Estimates, from a fitted model

compound | ML-estimated thermal conductivity κ [W m⁻¹ K⁻¹]
Sc0.6Yb1.4Ge2O7 = 3.5
Cr0.9118S0.0582O2 = 7.6
Cs2HoAgBr6 = 0.35
BaSr6P4O17 = 1.7
holmium nickel oxide (Ho1.96Ni0.04O3) [Ia-3] = 7.6
magnesium germanium arsenide = 8
Cu3NbS3.52Se0.48 = 2.9
beryllium zinc selenide (Be0.02Zn0.98Se) [F-43m] = 10
Tm-Ni-Ga compound TmNiGa = 15
copper cobalt tin sulfide (CuCo0.1Sn1.9S4) = 1.3
Ce-Sn-Ru compound CeSn12Ru4 = 2.1
S0.9Ir0.1 [P3121] = 4.1
rubidium copper sulfide (Rb0.144Cu1.656S) = 0.66
Sn-Pd compound Sn7Pd10 = 16
CrOF = 8
Cu0.88Ag0.097Au0.003GaTe2 = 3.5
SiP3Cu = 5.1
SnZnSrH2O5 = 1.9
Cu5S2Cl2O8 = 1.5
tantalum titanium manganese oxide (TaTi2MnO6) = 2.9
strontium magnesium zirconium oxide (Sr0.97Mg0.03ZrO3) = 4.6
GaH10N2OF5 [Pbcn] = 1.6
PTe5 = 2.5
Tb-Ni-Ga compound TbNiGa = 12
gadolinium indium fluoride (Gd2InF9) = 2.1
sodium yttrium telluride (NaYTe2) = 2.0
potassium tin sulfide (K2Sn2S5) = 1.3
GeB2W5 = 20
BaC3 = 9
GaIO = 3.5
MoH4CS2O4 = 1.9
BaSiIn2S6 = 0.77